Compound & Theory & Remark & Density [g/cm³] \\
\hline
non-crystalline 66.7SiO$_{2}$·14.6WO$_{3}$·14.6MgO·4.2Al$_{2}$O$_{3}$ & ML-r2SCAN+rVV10 & a learned potential made the glass & 3.11 \\
non-crystalline 50.8GeO$_{2}$·34.9CaO·5.8In$_{2}$O$_{3}$·8.5ZrO$_{2}$ & ML-r2SCAN+rVV10 & a learned potential made the glass & 4.37 \\
non-crystalline In$_{39}$Se$_{61}$ & ML-r2SCAN+rVV10 & a learned potential made the glass & 5.56 \\
non-crystalline 28.2Al$_{2}$O$_{3}$·56.4WO$_{3}$·15.4BaO & ML-r2SCAN+rVV10 & a learned potential made the glass & 4.90 \\
amorphous Mo38Hf31Al31 oxide & ML-r2SCAN+rVV10 & a learned potential made the glass & 5.86 \\
non-crystalline Si$_{8}$Sb$_{46}$Te$_{46}$ & ML-r2SCAN+rVV10 & a learned potential made the glass & 5.62 \\
a-Co$_{54}$Pb$_{15}$Fe$_{13}$P$_{18}$ & ML-DFT-r2SCAN & a learned potential made the glass & 8.80 \\
non-crystalline 90.4HfO$_{2}$·6.4Al$_{2}$O$_{3}$·3.2MgO & ML-r2SCAN+rVV10 & a learned potential made the glass & 8.84 \\
non-crystalline 86SiO$_{2}$·14CaO & ML-r2SCAN+rVV10 & a learned potential made the glass & 2.38 \\
amorphous Ca29Y33B38 & ML-DFT-r2SCAN & a learned potential made the glass & 3.01 \\
non-crystalline Ga$_{0.66}$Hf$_{0.21}$Sc$_{0.13}$O$_{1.376}$N$_{0.153}$ & ML-r2SCAN+rVV10 & a learned potential made the glass & 6.13 \\
non-crystalline 85.1SiO$_{2}$·8.6Nb$_{2}$O$_{5}$·6.3In$_{2}$O$_{3}$ & ML-r2SCAN+rVV10 & a learned potential made the glass & 2.91 \\
non-crystalline Ga$_{10}$As$_{66}$S$_{24}$ & ML-r2SCAN+rVV10 & a learned potential made the glass & 4.24 \\
non-crystalline 39.9Ga$_{2}$O$_{3}$·37.8PbO·22.4SiO$_{2}$ & ML-r2SCAN+rVV10 & a learned potential made the glass & 5.65 \\
non-crystalline Si$_{0.86}$B$_{0.14}$O$_{0.772}$N$_{0.772}$ & ML-r2SCAN+rVV10 & a learned potential made the glass & 2.61 \\
non-crystalline Se$_{90}$S$_{10}$ & ML-r2SCAN+rVV10 & a learned potential made the glass & 3.98 \\
amorphous Zr61Hf39 oxynitride with 22% N & ML-r2SCAN+rVV10 & a learned potential made the glass & 7.21 \\
amorphous W52Ti30Cu18 oxide & ML-r2SCAN+rVV10 & a learned potential made the glass & 5.33 \\
a-Co$_{69}$W$_{17}$B$_{14}$ & ML-DFT-r2SCAN & a learned potential made the glass & 11.20 \\
amorphous Fe77Al10La8Na5 oxide & ML-r2SCAN+rVV10 & a learned potential made the glass & 5.02 \\
amorphous Al85Mo15 oxide & ML-r2SCAN+rVV10 & a learned potential made the glass & 3.77 \\
non-crystalline 58.4HfO$_{2}$·12.4La$_{2}$O$_{3}$·21.3TiO$_{2}$·7.9SiO$_{2}$ & ML-r2SCAN+rVV10 & a learned potential made the glass & 7.23 \\
amorphous Ta56Ni32Sr12 oxide & ML-r2SCAN+rVV10 & a learned potential made the glass & 7.10 \\
non-crystalline 76.7ZnO·11.1Ta$_{2}$O$_{5}$·7.8ZrO$_{2}$·4.4SnO$_{2}$ & ML-r2SCAN+rVV10 & a learned potential made the glass & 6.47 \\